Surrogate-model predictions

ordered Hf₀.₅Zr₀.₅O₂ [Pc, no. 7], W_Hf-Na_Zr complex, an ordered alloy / estimated HSE06 hybrid DFT (remark: shallow levels aren't counted) / transition level ε(-3/-4) measured from the VBM 5.16 eV
2H-WS2 [P63/mmc], vacancy of S next to interstitial Cl / ML-estimated HSE06 hybrid DFT (remark: shallow levels aren't counted) / transition level ε(0/-1) measured from the VBM 1.08 eV
bixbyite Sc₂O₃, V_O-Y_Sc complex / ML-estimated HSE06 hybrid DFT (remark: shallow levels aren't counted) / transition level ε(+1/0) measured from the VBM 4.21 eV
wurtzite GaN [P63mc], P on N's site next to interstitial Cu / estimated HSE06 hybrid DFT (remark: shallow levels aren't counted) / transition level ε(+1/-1) measured from the VBM 3.06 eV
2H-MoS2 [P63/mmc], Re on Mo's site next to interstitial Li / surrogate HSE06 hybrid DFT (remark: shallow levels aren't counted) / transition level ε(+2/+1) measured from the VBM 0.57 eV
m-HfO₂, Si_O-Nb_Hf complex / surrogate HSE06 hybrid DFT (remark: shallow levels aren't counted) / transition level ε(-2/-3) measured from the VBM 5.14 eV
indium gallium zinc oxide InGaZnO₄ [P2/m, no. 10], V_In-Ag_Ga complex, an ordered alloy / surrogate HSE06 hybrid DFT (remark: shallow levels aren't counted) / transition level ε(-4/-5) measured from the VBM 2.71 eV
α-quartz GeO2 [P3121], Sr on Ge's site next to interstitial Mn / ML-HSE06 hybrid DFT (remark: shallow levels aren't counted) / transition level ε(+1/0) measured from the VBM 1.94 eV
diamond (C), N_C-F_C complex / estimated HSE06 hybrid DFT (remark: shallow levels aren't counted) / transition level ε(+1/0) measured from the VBM 1.62 eV
corundum (Al₂O₃), Re_Al-La_Al complex / surrogate HSE06 hybrid DFT (remark: shallow levels aren't counted) / transition level ε(-1/-2) measured from the VBM 7.3 eV
calcium fluoride CaF₂ [Fm-3m, no. 225], Na_Ca-Ge_Ca complex / ML-estimated HSE06 hybrid DFT (remark: shallow levels aren't counted) / transition level ε(+2/+1) measured from the VBM 0.69 eV
α-quartz SiO₂, S_O-Fe_Si complex / ML-predicted HSE06 hybrid DFT (remark: shallow levels aren't counted) / transition level ε(+3/+2) measured from the VBM 0.02 eV
diamond cubic Si [Fd-3m], interstitial N next to interstitial Ni / surrogate HSE06 hybrid DFT (remark: shallow levels aren't counted) / transition level ε(+1/0) measured from the VBM 0.5 eV
A-type La₂O₃, Oᵢ-La_O complex / ML-estimated HSE06 hybrid DFT (remark: shallow levels aren't counted) / transition level ε(+1/-1) measured from the VBM 3.59 eV
Si₂N₂O [Cmc2₁, no. 36], Sr_Si-Ga_Si complex / ML-predicted HSE06 hybrid DFT (remark: shallow levels aren't counted) / transition level ε(-2/-3) measured from the VBM 3.51 eV
beta-Si₃N₄, Ta_Si-Li_Si complex / surrogate HSE06 hybrid DFT (remark: shallow levels aren't counted) / transition level ε(-1/-2) measured from the VBM 1.96 eV
rutile SnO2 [P42/mnm], Mg on Sn's site next to Sr on Sn's site / surrogate HSE06 hybrid DFT (remark: shallow levels aren't counted) / transition level ε(-2/-3) measured from the VBM 2.17 eV
bixbyite In₂O₃ [Ia-3, no. 206], Coᵢ-V_In complex / ML-predicted HSE06 hybrid DFT (remark: shallow levels aren't counted) / transition level ε(+1/0) measured from the VBM 1.56 eV
w-AlN, Hᵢ-Sb_Al complex / ML-estimated HSE06 hybrid DFT (remark: shallow levels aren't counted) / transition level ε(+3/+1) measured from the VBM 1.67 eV
h-BN [P6₃/mmc, no. 194], Ti_B-Li_B complex / ML-predicted HSE06 hybrid DFT (remark: shallow levels aren't counted) / transition level ε(0/-1) measured from the VBM 1.91 eV
cubic ZnSe, V_Zn-Be_Zn complex / ML-HSE06 hybrid DFT (remark: shallow levels aren't counted) / transition level ε(0/-1) measured from the VBM 0.62 eV
rutile TiO₂ [P4₂/mnm, no. 136], Sr_Ti-Ba_Ti complex / estimated HSE06 hybrid DFT (remark: shallow levels aren't counted) / transition level ε(-2/-4) measured from the VBM 1.25 eV
rock-salt MgO, Cu_Mg-C_O complex / surrogate HSE06 hybrid DFT (remark: shallow levels aren't counted) / transition level ε(+2/+1) measured from the VBM 2.21 eV
zinc-blende ZnTe, Sn_Zn-Si_Zn complex / ML-HSE06 hybrid DFT (remark: shallow levels aren't counted) / transition level ε(0/-2) measured from the VBM 2.19 eV